# ML estimates for known or invented materials (not calculations)

Compound	Symmetry	Functional	Result
Gd₂OTeF₂	P1̄	ML-r²SCAN	valence band DOS mass 2.52 m0
TaAc₂LiO₆	P2₁/c	ML-r2SCAN shifted to the HSE06 gap	ideal solar cell efficiency η (thickness L = 0.5 μm, direct absorption) 0.0 %
URbO₃	Pnma	ML-r2SCAN+U and HSE06	intensity of the strongest infrared line 1925 km/mol
Mn2Fe11Cu3O22	P-1	ML-r2SCAN+U	separation between the lowest conduction band and the next one of the same spin 0.05 eV